Estimated by a model fitted to DFT

With ML-predicted DFT (r2SCAN), we obtain for vanadium migration by the interstitial mechanism in SiC [F-43m] (3C, charge +4) a migration barrier of 3.05 eV.